Estimates from a network trained on simulations (not simulated directly)

monolayer ZrS2/AuAl2(111)
functional: ML-r2SCAN+rVV10 with HSE06 band edges
remark: this method failed a lab check
Schottky barrier Φn: 0.36 eV

TaNi2 on Si(110)
functional: ML-r2SCAN with HSE06 band edges
remark: this method failed a lab check
Schottky barrier Φn: 0.52 eV

NaLaCoWO6(010) surface [P21, monoclinic], from the bulk band edges
functional: ML-DFT-r2SCAN
ionization potential: 5.68 eV

BaC2O2N2 (barium cyanate) [R-3c, rhombohedral]
functional: ML-DFT-r2SCAN
remark: without LO-TO splitting
ω_max(Γ): 1663 cm^-1